# Machine-learning estimates for known or invented materials (not first-principles results)

MnAu4 (No. 87) by ML-DFT (r2SCAN) -> average acoustic velocity 1.62 km/s
TeW4Mo3 (No. 71) by ML-DFT (r2SCAN) -> average acoustic velocity 2.74 km/s
Y4ZrO (No. 15) by ML-DFT (r2SCAN) -> average acoustic velocity 2.98 km/s
Ba3AuIn3Ge2 (No. 189) by ML-DFT (r2SCAN) -> average acoustic velocity 2.04 km/s
Mg3P3N7 (No. 13) by ML-DFT (r2SCAN) -> average acoustic velocity 6.01 km/s
Ba5Sr2Tm2In4Se16 (No. 62) by ML-r²SCAN+rVV10 -> average acoustic velocity 2.27 km/s
SrAu4Ga4 (P42/nmc) by ML-DFT (r2SCAN) -> average acoustic velocity 1.47 km/s
HfZrPt4Ga2 (No. 187) by ML-DFT (r2SCAN) -> average acoustic velocity 2.49 km/s
YAu (No. 63) by ML-r²SCAN+rVV10 -> average acoustic velocity 1.56 km/s
HgV3O8 (No. 12) by ML-r²SCAN+U -> average acoustic velocity 2.66 km/s
Ta5W4Rh (No. 123) by ML-DFT (r2SCAN) -> average acoustic velocity 2.41 km/s
C24H28B2N4Ni (No. 2) by ML-r²SCAN+rVV10 -> average acoustic velocity 2.15 km/s
NiRu (No. 187) by ML-DFT (r2SCAN) -> average acoustic velocity 3.72 km/s
Ga4InS7 (No. 8) by ML-r²SCAN+rVV10 -> average acoustic velocity 2.54 km/s
Zr5OPb2 (No. 140) by ML-DFT (r2SCAN) -> average acoustic velocity 2.73 km/s
Dy2Nb8FeCo15Ni (No. 8) by ML-DFT (r2SCAN) -> average acoustic velocity 2.99 km/s